Estimates, from a fitted model

Columns: ML-estimated band gap energy [eV]; ML-estimated enthalpy of formation from the elements [eV/atom]
tetragonal Lu0.54Dy0.46VO4 [I41/amd]: 3.6 -3.15
ZnTe2: 1.1 -0.34
SnIn4Se7: 1.8 -0.58
BaTi0.95Mo0.05O3: 3.1 -3.42
GaLi3As2: 1.5 -0.69
Sc2P0.9Cr0.1N3: 2.0 -1.52
Cu0.0095Tl0.0005Bi2Te3: 0.20 -0.16
Cr2Ru3Ge3O12: 1.7 -1.69